ML-HSE06 + SOC predicts that the In0.5625Ga0.4375As0.0625Sb0.9375/In0.0625Al0.9375As0.25Sb0.75 interface grown on InAs(001) (remark: this method failed a lab check) has a CBO (In0.0625Al0.9375As0.25Sb0.75 relative to In0.5625Ga0.4375As0.0625Sb0.9375) of 0.5 eV. ML-DFT-r2SCAN predicts that tetragonal Hf2Pd2Pt (P4/mbm) has a predicted band gap E_g of 0.0 eV. ML-HSE06 + SOC gives GaAs0.375Sb0.625/AlAs on InP(110) (remark: this method failed a lab check) a VBO (GaAs0.375Sb0.625 relative to AlAs) of 1.0 eV. an ML model of a learned potential gives amorphous Si51Al43Ta6 oxynitride with 30% N a mass density (ρ) of 3.2 g/cm^3. ML-r2SCAN+rVV10 gives tetragonal O8Ta5 (P4/m) a ΔE_f of -2.7 eV/atom. ML-DFT-HSE06 gives a nitrogen substitutional on oxygen in monoclinic Li5O5Ta (C2/m) (remark: further charges may be stable) a trap level E_t − E_v (0/−) of 1.7 eV. ML-DFT-r2SCAN gives tetragonal Mo3Si4 (I4/mmm) an intraband plasma frequency of 2.5 eV. ML-r2SCAN+rVV10 predicts that monoclinic Br2HfI2 (C2/m) has a ΔE_f of -1.3 eV/atom. ML-DFT-r2SCAN gives Sb in dilute solid solution in face-centered cubic palladium a ΔH_sol (elemental solute reference) of -1.7 eV. ML-r2SCAN+rVV10, quasi-harmonic to first order gives orthorhombic Hf3Mg3NSe15Ti12 (Immm) a mean linear thermal expansion coefficient at room temperature from r2SCAN of 11 10⁻⁶/K. ML-DFT-r2SCAN predicts that Sc0.54Si0.24Ta0.22O1.23N0.41 glass (remark: a learned potential made the glass) has a formation energy per atom of -2.8 eV/atom. ML-r2SCAN+rVV10 predicts that orthorhombic Br3KLi2 (Immm) has an effective mass of electrons of 0.4 m_0. ML-r2SCAN+rVV10 gives Ta2NiS6 in bilayer form (remark: this method failed a lab check) a work of separation W_sep of 0.33 J m⁻². ML-r2SCAN and r2SCAN+rVV10 predicts that monoclinic Ba6O10SbScSe9Y6 (C2/m) has a clamped-ion dielectric permittivity ε(∞) of 5.6. ML-r2SCAN+rVV10 predicts that rhombohedral Ga13In14P27Sb2 (R3) has a ΔE_f of -0.4 eV/atom. ML-DFT-r2SCAN predicts that monoclinic Au3CoGe4Pt8Sn12 (C2/m) has an intraband plasma frequency of 4.0 eV.